Surrogate-model predictions

monoclinic HfO2, P at a site normally held by Hf as a nearest neighbour of the La_Hf substitutional defect by estimated HSE06 (remark: shallow levels aren't counted) -> ε(-2/-4) above the valence band maximum 5.26 eV
ZnO, Zn vacancy defect next to the vanadium interstitial by estimated hybrid DFT (HSE06) (remark: shallow levels aren't counted) -> transition level above valence band (+1/0) 2.27 eV
diamond-cubic Ge in Fd-3m, complex of Cl at a Ge site and substitutional Ga on the Ge sublattice by ML-estimated HSE06 (remark: shallow levels aren't counted) -> thermodynamic +1/0 level above the valence band 0.49 eV
β-Ga2O3, complex of a single Te atom replacing O and Li substituting for Ga at nearest-neighbour separation by ML-estimated HSE06 (remark: shallow levels aren't counted) -> transition level for 0/-1 relative to the VBM 2.62 eV
α-quartz SiO2 in P3221, substitutional C on the O site directly beside an extra C atom between lattice sites by ML-predicted HSE06 (remark: shallow levels aren't counted) -> location of ε(+1/0) above the valence band edge 3.74 eV
theta-Al2O3 in C2/m, complex of substitutional In on the Al site and substitutional F on the O site at nearest-neighbour separation by ML-predicted HSE06 (remark: shallow levels aren't counted) -> +1/-1 charge-state transition energy above the VBM 5.37 eV
zinc-blende GaAs in F-43m, gallium replacing an arsenic atom beside a carbon atom occupying an arsenic site by ML-estimated HSE06 (remark: shallow levels aren't counted) -> ε(-2/-3) above the valence band maximum 1.07 eV
cubic Y2O3 in Ia-3, O monovacancy directly beside a single Zn atom replacing Y by ML-HSE06 (remark: shallow levels aren't counted) -> ε(-2/-3) − E_V 5.41 eV